Machine-learning estimates.

ML-r²SCAN run on VIr contact on c-BN(001) finished: interface energy = 3.72 J/m²
ML-r2SCAN with HSE06 band edges run on Sr2LaNbO6 (R3, No. 146), lanthanum antisite on the strontium site (remark: further charges may be stable) finished: transition level above valence band (+1/0) = 4.35 eV